# Properties predicted by machine learning for materials that may not exist (not first-principles results)

SnS2(0001) (P-3m1)/CaAl4O7(100) (C2/c) junction | ML-r2SCAN+rVV10 with HSE06 band edges | valence offset (film less substrate) -0.26 eV
melt-quenched amorphous Ti–Mg–Al–O (18.4 at.% Ti, 10 at.% Mg, 10 at.% Al and 61.7 at.% O) | an ML model of a learned potential | density 3.76 g/cm³
ordered MgSiAs0.5P1.5 [C2, #5], O substituting for As | ML-r2SCAN with HSE06 band edges (remark: further charges may be stable) | transition level above valence band (0/-1) 1.38 eV
TiMo [Cmmm] | ML-r²SCAN | formation energy -0.04 eV per atom
ordered ZnBSe1.5S0.5 [C2, #5] | ML-r2SCANh | static dielectric constant 9.0
Cs2HgCoCl6 [Fm-3m] | ML-r2SCAN+U+rVV10 | predicted band gap 1.32 eV
K2GeBr4Cl2 [I4/mmm], Cl vacancy | ML-HSE06 (remark: further charges may be stable) | transition level above valence band (0/-1) 1.95 eV
TlTiSe2 [R-3m, #166] | ML-r²SCAN | formation energy -1.01 eV per atom